Output of a DFT surrogate for known or invented materials (not calculations):

1. LaPd3 on InGaAs2(001): ML-r²SCAN with HSE06 band edges (remark: this method failed a lab check) electron barrier -0.20 eV